non-crystalline Ga–Ge–Se–S (10 at.% Ga, 9 at.% Ge, 44 at.% Se and 37 at.% S) / ML-HSE06 hybrid DFT (remark: a learned potential made the glass) / estimated gap without tail states: 2.21 eV
non-crystalline Ge–As–Sb–Te–Se (7 at.% Ge, 23 at.% As, 14 at.% Sb, 38 at.% Te and 18 at.% Se) / ML-r2SCAN+D3 (remark: a learned potential made the glass) / estimated gap without tail states: 1.17 eV
non-crystalline Si-Al-O-N (cation ratio Si:Al = 89:11, N/(N+O) = 0.07) / ML-HSE06 hybrid DFT (remark: a learned potential made the glass) / estimated gap with tail states: 5.50 eV
non-crystalline Ge–Si–As–S (36 at.% Ge, 13 at.% Si, 46 at.% As and 5 at.% S) / ML-r2SCAN+D3 (remark: a learned potential made the glass) / estimated gap without tail states: 1.34 eV
non-crystalline Ga–As–Te (7 at.% Ga, 68 at.% As and 25 at.% Te) / ML-r2SCAN+D3 (remark: a learned potential made the glass) / estimated gap without tail states: 1.15 eV
amorphous Si26Sb14Te37Se23 / ML-r2SCAN+D3 (remark: a learned potential made the glass) / estimated gap without tail states: 1.56 eV
non-crystalline Si–Sb–Se–S (31 at.% Si, 24 at.% Sb, 13 at.% Se and 32 at.% S) / ML-HSE06 hybrid DFT (remark: a learned potential made the glass) / estimated gap without tail states: 2.07 eV
amorphous S36Ga54Se10 / ML-r2SCAN+D3 (remark: a learned potential made the glass) / estimated gap without tail states: 2.02 eV
non-crystalline AlMgLaSiOx (Al:Mg:La:Si = 52:22:20:6) / ML-HSE06 hybrid DFT (remark: a learned potential made the glass) / estimated gap with tail states: 5.18 eV
amorphous Sb54Ga46 oxide / ML-HSE06 hybrid DFT (remark: a learned potential made the glass) / estimated gap with tail states: 3.59 eV
non-crystalline Si-Ti-Y-O-N (cation ratio Si:Ti:Y = 55:25:20, N/(N+O) = 0.25) / ML-r2SCAN meta-GGA (remark: a learned potential made the glass) / estimated gap with tail states: 2.34 eV
amorphous S61Mg28Ti11 oxynitride with 17% N / ML-HSE06 hybrid DFT (remark: a learned potential made the glass) / estimated gap with tail states: 3.48 eV
non-crystalline Si-Sc-Al-O-N (cation ratio Si:Sc:Al = 77:12:11, N/(N+O) = 0.37) / ML-r2SCAN meta-GGA (remark: a learned potential made the glass) / estimated gap with tail states: 3.13 eV
non-crystalline Ge–Si–Se (29 at.% Ge, 11 at.% Si and 60 at.% Se) / ML-r2SCAN+D3 (remark: a learned potential made the glass) / estimated gap without tail states: 1.81 eV
non-crystalline lanthanum gallium oxide (La0.5Ga0.5O1.5) / ML-HSE06 hybrid DFT (remark: a learned potential made the glass) / estimated gap with tail states: 4.70 eV
non-crystalline Si–As–Te–Se (12 at.% Si, 24 at.% As, 41 at.% Te and 23 at.% Se) / ML-r2SCAN+D3 (remark: a learned potential made the glass) / estimated gap without tail states: 1.31 eV
non-crystalline Si-La-Ta-O-N (cation ratio Si:La:Ta = 51:35:14, N/(N+O) = 0.23) / ML-HSE06 hybrid DFT (remark: a learned potential made the glass) / estimated gap with tail states: 4.19 eV
non-crystalline SiScTaLaOx (Si:Sc:Ta:La = 33:28:20:19) / ML-r2SCAN meta-GGA (remark: a learned potential made the glass) / estimated gap with tail states: 4.15 eV
non-crystalline AlLaSiOx (Al:La:Si = 74:13:13) / ML-HSE06 hybrid DFT (remark: a learned potential made the glass) / estimated gap with tail states: 5.41 eV
non-crystalline silicon tantalum scandium oxide (Ta/(Si+Ta+Sc) = 0.18, Sc/(Si+Ta+Sc) = 0.06) / ML-r2SCAN meta-GGA (remark: a learned potential made the glass) / estimated gap with tail states: 4.13 eV
amorphous As40Te32Se28 / ML-r2SCAN+D3 (remark: a learned potential made the glass) / estimated gap without tail states: 1.24 eV
non-crystalline MgSiOx (Mg:Si = 55:45) / ML-r2SCAN meta-GGA (remark: a learned potential made the glass) / estimated gap with tail states: 4.22 eV
non-crystalline Ge–As–Sb–Te–Se (15 at.% Ge, 10 at.% As, 12 at.% Sb, 49 at.% Te and 14 at.% Se) / ML-HSE06 hybrid DFT (remark: a learned potential made the glass) / estimated gap without tail states: 1.42 eV
non-crystalline AlScSiOx (Al:Sc:Si = 56:22:22) / ML-r2SCAN meta-GGA (remark: a learned potential made the glass) / estimated gap with tail states: 4.28 eV